A fitted model's guesses for possibly hypothetical materials (not first-principles results):

When Pb3HgSi4O14 (space group R-3m, No. 166) is calculated with ML-r²SCAN, quasi-harmonic to first order, the mean linear thermal expansion at 300 K by r2SCAN is 7.4 10⁻⁶/K.

We ran ML-r2SCAN on a HfNi2Si2 contact to GaAs(110) and found that its interface energy is 1.21 J/m².

When La6Sn3Sb3I3O16 (space group P21, No. 4) is calculated with ML-r²SCAN+rVV10, the formation energy is -2.54 eV per atom.

When the (10-1) surface of Cs3SnPS7 (space group P-1) is calculated with ML-r²SCAN+rVV10, the surface energy is 0.23 J/m².

When Zn0.3125Cd0.6875Te/Hg0.25Zn0.25Cd0.5Te on ZnTe(001) is calculated with ML-HSE06+SOC (remark: this method failed a lab check), the electron barrier from the first layer into the second is -0.35 eV.

We ran ML-r2SCAN on K2NaMnH6 (space group P-3m1, No. 164) (T = 300 K) and found that its isotopically pure lattice thermal conductivity is 2.64 W/(m K).

We ran ML-r2SCAN on Cu24Al7Sn (space group I4/mmm, No. 139) and found that its estimated band gap is 0.00 eV.

When Zn(0001)/KCl(110) is calculated with ML-r²SCAN+rVV10 (remark: this method failed a lab check), the work of separation is 0.34 J/m².

When CaSb2O6(10-12) with a Ba3P4(010) overlayer is calculated with ML-r²SCAN+rVV10 with HSE06 band edges, the valence offset (film less substrate) is 4.06 eV.

When Hg2OI2 (space group P3m1, No. 156) is calculated with ML-r²SCAN+rVV10, the bulk modulus is 26.3 GPa.

When BYO3 on top of GaSb is calculated with ML-r²SCAN with hybrid band edges (remark: a learned potential made the glass; this method failed a lab check), the electron barrier is 2.93 eV.

When the In0.9375Ga0.0625As0.9375Sb0.0625/Al0.75Ga0.25As0.25Sb0.75 interface, coherently strained to (001)-oriented GaAs is calculated with ML-HSE06+SOC (remark: this method failed a lab check), the electron barrier from the first layer into the second is 0.70 eV.

We ran ML-r2SCAN on the Pt impurity in Al at T = 700 K and found that its free energy of segregation to grain boundaries is -0.56 eV.

When Ti5Nb20C12N8 (space group Fmmm, No. 69) is calculated with ML-r²SCAN+rVV10, the bulk modulus is 287 GPa.

When BaLaTlSe4 (space group Pnma, No. 62) is calculated with ML-HSE06, the estimated band gap is 1.54 eV.

We ran ML-r²SCAN+rVV10 with HSE06 band edges on C2/m Ga2O3(100) on Pnma Sr2Si(001), fit 2 and found that its valence offset (film less substrate) is -4.05 eV.

When CSiO3 (space group P21/c, No. 14) is calculated with ML-DD-RSH-CAM with spin-orbit coupling, the estimated band gap is 9.42 eV.

We ran ML-r2SCAN on Si–Y–Al–O–N glass (19.4 at.% Si, 17.8 at.% Y, 3.2 at.% Al, 37.5 at.% O and 22 at.% N) (remark: a learned potential made the glass) and found that its formation energy is -2.61 eV/atom.

When KZn3 (space group P63/mmc) is calculated with ML-r2SCAN, the formation energy is 0.01 eV per atom.

When CsZnAs (space group P4/ncc) is calculated with ML-r2SCAN, the static dielectric constant is 13.5.

We ran ML-r2SCAN on CrV3Ni4 (space group P4/mmm, No. 123) and found that its estimated band gap is 0.00 eV.

When amorphous 25Ta2O5·47.5BaO·13.7GeO2·13.7WO3 is calculated with ML-r²SCAN with HSE06's shift (remark: a learned potential made the glass; this method failed a lab check), the estimated Tauc gap is 4.86 eV.

We ran ML-r2SCAN on Rb3La2SbO6(131) surface (space group C2/m, No. 12) and found that its ionization energy is 3.16 eV.

We ran ML-r2SCAN on MnAg on amorphous Al2O3 (remark: a learned potential made the glass; this method failed a lab check) and found that its effective work function is 4.09 eV.